Surrogate-model predictions

| compound | theory | work of separation per unit area [J/m^2] |
|---|---|---|
| Ni(100) deposited on W5Si3(100) | surrogate r2SCAN+rVV10 | 3.32 |
| K3AuO(110) deposited on InP(110) | surrogate r2SCAN+rVV10 | 0.35 |